At the ML-HSE06+D3 level, Ca2Zn15Cd15S32 (space group P3m1) (remark: without LO-TO splitting) shows a highest optical phonon frequency at Γ of 365 1/cm. At the ML-r²SCAN level, Ba₆Al₂Cu₃Sb₉Pt₁₄ (space group P-4m2) shows a plasma energy of 3.77 eV. At the ML-HSE06 with spin–orbit coupling level, the junction between AlP and In₀.₁₈₇₅Al₀.₃₁₂₅Ga₀.₅P on GaAs₀.₆P₀.₄(110) (remark: this method failed a lab check) shows a CBO (In₀.₁₈₇₅Al₀.₃₁₂₅Ga₀.₅P relative to AlP) of 0.40 eV. According to ML-r2SCAN+rVV10, the (011) surface of Mg4SbP3 (space group Pc) has a specific surface energy of 0.73 J m-2. According to ML-r2SCAN and HSE06, CuNd₂Sr₄IO₇ (space group P-1) has a high-frequency relative permittivity of 3.69. At the ML-r2SCAN+rVV10 level, a Ba₃Nb₂O₈(01-12)/PdS(001) stack (remark: this method failed a lab check) shows a work of separation per unit area of 0.86 J m-2. According to ML-r2SCAN+U and HSE06, KMnPO4 (space group P-1) has a static dielectric constant κ of 7.2. According to ML-r2SCAN with HSE06 band edges, Li(Mg) in MgSeO₃ (space group Pnma) (remark: further charges may be stable) has a (0/-1) CTL above the VBM of 0.99 eV. At the ML-r2SCAN with HSE06's shift level, Si₀.₆₈Zr₀.₃₂O₂ glass (remark: a learned potential made the glass; this method failed a lab check) shows an estimated Tauc optical gap of 5.84 eV. At the ML-HSE06 with spin–orbit coupling level, InAs0.9375Sb0.0625/In0.125Al0.875As0.5Sb0.5 on In0.375Al0.625As(001) (remark: this method failed a lab check) shows a VBO (InAs₀.₉₃₇₅Sb₀.₀₆₂₅ relative to In₀.₁₂₅Al₀.₈₇₅As₀.₅Sb₀.₅) of 0.16 eV. At the ML-r2SCAN+rVV10 level, AgYTeSe (space group Cmm2) (at 300 K) shows a lattice thermal conductivity without isotope scattering of 1.08 W/(m K). According to an ML model of the study of a defect (r2SCAN+rVV10, against HSE06's band edges), O(F) in BiMgBaF (space group P4/nmm) (remark: further charges may be stable) has a defect formation energy at mid-gap under the most favorable growth conditions of 1.63 eV.